Machine-learning estimates, not calculations

3C-SiC, B at a site normally held by Si with Br occupying one Si site as its nearest neighbour by ML-predicted HSE06 (remark: shallow levels aren't counted) => +1/0 thermodynamic level below the CBM 0.8 eV
beta-Ga2O3 [C2/m], Ge on Ga's site next to interstitial vanadium (V, which isn't a vacancy) by ML-estimated HSE06 hybrid DFT => E_bind (energy released on pairing) for Ge_Ga⁺ + vanadium_i²⁺ ⇌ (Ge_Ga–vanadium_i)³⁺ -0.79 eV
YOF, Hf_i in charge state +2, rhombohedral by ML-estimated HSE06 => migration barrier 2.15 eV
β-Si3N4, C_N substitutional defect next to a single Mg atom replacing Si by ML-estimated HSE06 => defect-pair binding energy for C_N(+1) + Mg_Si(0) → C_N–Mg_Si(+1) 1.97 eV
zinc-blende ZnSe [F-43m], F on the Se sublattice immediately neighbouring P at a site normally held by Zn by ML-estimated HSE06 (remark: shallow levels aren't counted) => transition level for +2/0 relative to the VBM 1.21 eV
zinc-blende CdTe, complex of a single Mg atom replacing Cd and W substituting for Cd at nearest-neighbour separation by estimated HSE06 (remark: shallow levels aren't counted) => +1/0 transition level relative to the CBM (downward) 0.5 eV
rhombohedral perovskite LaAlO3, substitutional Nb on the La sublattice paired with a vacant La site by ML-predicted HSE06 (remark: shallow levels aren't counted) => ε(-2/-3) − E_V 4.45 eV
hexagonal La2O3, Cd in place of one La atom paired with a Si atom occupying a La site by surrogate HSE06 => energy released by the reaction Cd_La(0) + Si_La(+1) → Cd_La–Si_La(+1) 0.44 eV